Estimates, from a fitted model

For each compound: ML-estimated point of fusion [K]; ML-estimated thermal conductivity [W/(m K)]; ML-estimated ΔH_f [eV per atom]
PrInBa₂Te₅, 1371 0.56 -1.49
SeCl2O, 257 1.07 -0.57
W₄Fe₃Cr₆Se₁₄S₆, 1416 3.53 -0.64
Ga₂Ba₂O₅, 1846 2.66 -2.67
Rb3GaN2, 878 1.70 -0.21
Pb₂Cu₇, 973 49.7 0.06
HoCd, 1462 20.5 -0.40
Zn₄Ag, 779 93 -0.07
In₄Na, 560 33.9 -0.15
MnZnSb, 977 6.8 -0.18
CoAsIr, 1384 6.2 -0.23
PbPt₂Er [Fm3̄m, No. 225], 1795 18.1 -0.87
Au₅Na₃SO₈, 889 1.34 -0.94
CuGeAs₂, 893 16.8 -0.05
W₂HgSe₂I₃, 1012 1.54 -0.34
Bi₃Y₃Cs₄O₁₁, 1457 0.97 -2.29
La8I2O13, 2159 1.91 -3.42
Lu5Pb3, 1878 5.9 -0.62
Na7Si2, 757 1.28 -0.08
Pb₂SnNaF₉, 909 0.83 -2.60
EuHf3Br2Cl12, 813 0.88 -2.11
ZnK₃Br₅, 767 0.73 -1.79
SrICl, 975 0.84 -2.44
Zr₃Ni₄, 1385 8.5 -0.47